# ML estimates (not simulated directly)

[ML-r2SCAN+U] ZnMn2GeO6 in #146: hole effective mass m_p* = 1.4 m₀